Estimated by a model fitted to DFT

surrogate DFT (r2SCAN) predicts that diffusion of carbon-site arsenic via carbon vacancies in 3C-silicon carbide [F-43m] (q=-2) has a migration barrier of 4.04 eV.
ML-hybrid DFT (HSE06) predicts that chlorine diffusing interstitially in bulk 2H-molybdenum disulfide [P6_3/mmc] (q=+1) has a migration barrier of 0.77 eV.
ML-hybrid DFT (HSE06) gives diffusion of titanium-site iron via titanium vacancies in anatase titanium dioxide [I4_1/amd] (q=0) a migration barrier of 2.42 eV.
ML-predicted hybrid DFT (HSE06) predicts that diffusion of zinc-site germanium via zinc vacancies in wurtzite zinc oxide [P6_3mc] (q=-2) has a migration barrier of 1.46 eV.
estimated DFT (r2SCAN) gives gold diffusing interstitially in polar orthorhombic hafnium oxide [Pca2_1] (q=+1) a migration barrier of 1.2 eV.
surrogate DFT (r2SCAN) gives sulfur diffusing interstitially in tetragonal tin monoxide [P4/nmm] (q=-2) a migration barrier of 0.57 eV.
surrogate DFT (r2SCAN) predicts that N migration by the interstitial mechanism in GeO2 [P3121] (α-quartz, charge +1) has a migration barrier of 1.34 eV.
ML-estimated DFT (r2SCAN) gives Ni migration by the interstitial mechanism in GaN [P63mc] (wurtzite, charge +1) a migration barrier of 0.82 eV.
surrogate hybrid DFT (HSE06) gives copper diffusing interstitially in ordered ferroelectric Hf0.5Zr0.5O2 [Pc] (q=+2) a migration barrier of 1.83 eV.
estimated hybrid DFT (HSE06) predicts that diffusion of cadmium-site titanium via cadmium vacancies in zinc-blende cadmium telluride [F-43m] (q=-2) has a migration barrier of 1.4 eV.
estimated DFT (r2SCAN) predicts that titanium diffusing interstitially in zircon-type ZrSiO4 [I4_1/amd] (q=+1) has a migration barrier of 0.64 eV.
ML-DFT (r2SCAN) predicts that Si migration by the interstitial mechanism in WSe2 [P63/mmc] (bulk 2H, charge -2) has a migration barrier of 1.28 eV.